{"compound": "amorphous Ag7S93", "method": "ML-r2SCAN with HSE06's shift", "remark": "a learned potential made the glass; this method failed a lab check", "predicted Tauc optical gap [eV]": 1.77}
{"compound": "Y2U2NiC3", "space_group": "I-42m", "method": "ML-r2SCAN", "incompressibility [GPa]": 120}
{"compound": "NaRuSi", "space_group": "P4/nmm", "method": "ML-r2SCAN", "incompressibility [GPa]": 46.5}
{"compound": "BaCa2S3", "space_group": "P1", "system": "at 300 K", "method": "ML-r2SCAN+rVV10", "κ_L (isotopically pure) [W/m-K]": 3.4}
{"compound": "interface of In0.25Ga0.75As0.25Sb0.75 with GaAs1−xSbx (x = 0.375) grown on GaSb(001)", "method": "ML-HSE06+SOC", "remark": "this method failed a lab check", "CBO (second layer − the first layer) [eV]": -0.19}
{"compound": "YTl2CrS6", "space_group": "R3", "method": "ML-r2SCAN", "modulus of elasticity in shear [GPa]": 24.2}
{"compound": "In3Ge2", "space_group": "P-3m1", "system": "neutral Ge vacancy defect (VGe), in the germanium-rich limit", "method": "ML-r2SCAN", "ΔE_f [eV]": 0.57}
{"compound": "interface of BiAlxY1−xO3 (x = 0.75) with CaSnO3 grown on KSbO3(001)", "method": "an ML model of a dielectric-dependent hybrid+SOC", "remark": "this method failed a lab check", "CBO (second layer − the first layer) [eV]": 0.40}
{"compound": "KZnCr(PO4)2", "space_group": "P3", "method": "ML-r2SCAN+U", "predicted electronic band gap [eV]": 3.44}
{"compound": "Sc4Ga4C3NO3", "space_group": "P4mm", "method": "ML-r2SCAN", "predicted electronic band gap [eV]": 0.00}
{"compound": "LaCu2 on β-Ga2O3(001)", "method": "ML-r2SCAN with HSE06 band edges", "remark": "this method failed a lab check", "n-type SBH [eV]": -0.05}
{"compound": "VSb2 on a β-Ga2O3(100) substrate", "method": "ML-r2SCAN", "interfacial energy σ [J/m2]": 1.20}
{"compound": "SrFeCoSnGe", "space_group": "P4/mmm", "system": "neutral Sr vacancy defect (VSr), in the strontium-rich limit", "method": "ML-r2SCAN", "ΔE_f [eV]": 2.96}
{"compound": "bilayer AgTe", "method": "ML-r2SCAN+rVV10", "remark": "this method failed a lab check", "work of separation [J/m2]": 0.366}
{"compound": "In–Sn–O glass (20.6 at.% In, 16.2 at.% Sn and 63.2 at.% O)", "method": "ML-r2SCAN", "remark": "a learned potential made the glass", "low-frequency dielectric constant": 15.6}
{"compound": "film of Pt3Sn(111) on Y2Si2O7(110)", "method": "ML-r2SCAN+rVV10", "remark": "this method failed a lab check", "work of separation [J/m2]": 0.97}
{"compound": "Dy4BeS7", "space_group": "Cm", "method": "ML-r2SCAN+rVV10", "incompressibility [GPa]": 83}
{"compound": "CaPtCl6", "space_group": "C2/c", "method": "ML-r2SCAN+rVV10", "hole effective mass [mₑ]": 4.2}
{"compound": "Pd8AuAl2", "space_group": "C2/m", "system": "Pd and Au on each other's sites, charge: 0", "method": "ML-r2SCAN", "antisite pair formation energy (nearby sites) [eV]": 0.18}
{"compound": "sodium bromide (NaBr)", "space_group": "P63/mmc", "method": "ML-r2SCAN", "incompressibility [GPa]": 19.9}
{"compound": "P63/mmc Pt2B(0001) on Fm-3m CeO2(111)", "method": "ML-r2SCAN+rVV10", "remark": "this method failed a lab check", "work of separation [J/m2]": 1.60}
{"compound": "Nb–La–O glass (17.2 at.% Nb, 15.9 at.% La and 66.9 at.% O)", "method": "ML-r2SCAN with HSE06's shift", "remark": "a learned potential made the glass; this method failed a lab check", "predicted Tauc optical gap [eV]": 4.60}
{"compound": "film of Pd(001) on NbC(001)", "method": "ML-r2SCAN+rVV10", "remark": "this method failed a lab check", "work of separation [J/m2]": 3.24}
{"compound": "fcc palladium", "system": "dilute Sr solute", "method": "ML-r2SCAN", "solution energy relative to the elemental solute [eV]": -0.58}
{"compound": "Sr3Ta2In11Si", "space_group": "P-3m1", "system": "Si and Ta on each other's sites, charge: 0", "method": "ML-r2SCAN", "antisite pair formation energy (nearby sites) [eV]": 1.82}
{"compound": "SrPdIn4", "space_group": "Cmcm", "system": "neutral In vacancy defect (VIn), in the indium-rich limit", "method": "ML-r2SCAN", "ΔE_f [eV]": 1.01}
{"compound": "I-42d SiO2(100)/I4/mcm CuAl2(110)", "method": "ML-r2SCAN+rVV10", "remark": "this method failed a lab check", "work of separation [J/m2]": 2.15}
{"compound": "Na2GeC", "space_group": "R3m", "method": "ML-r2SCAN", "formation energy [eV/atom]": -0.01}
{"compound": "ZnAlSnP3", "space_group": "P4/nmm", "method": "ML-HSE06", "predicted electronic band gap [eV]": 0.58}
{"compound": "LiTlSe", "space_group": "P4/nmm", "method": "ML-r2SCAN+rVV10", "hole effective mass [mₑ]": 0.51}
{"compound": "FeGaSiO5(1 0 0) surface", "space_group": "Pnma", "method": "an ML model of the study of adsorption in HSE06+D4 (starting from r2SCAN's structures)", "OH adsorption energy (HSE06+D4) [eV]": 1.62}
{"compound": "Ag2UO4", "space_group": "Pbam", "system": "(110) surface, from the bulk band edges", "method": "ML-HSE06", "ionization potential (IP) [eV]": 6.47}